Surrogate-model predictions

diamond-cubic Ge (Fd-3m), K on Ge's site next to Sn on Ge's site
functional: surrogate HSE06
remark: shallow levels aren't counted
transition level above valence band (0/-1): 0.34 eV